Predictions of a model fitted to DFT for possibly hypothetical materials.

InTaNb6(112) in P4/mmm was studied in ML-r2SCAN, where its work function equals 4.49 eV.